# Learned estimates of DFT results for known or invented materials

We ran ML-r2SCAN meta-GGA on MgMnSi4 [Pmma] and found that its Young's modulus is 185 GPa.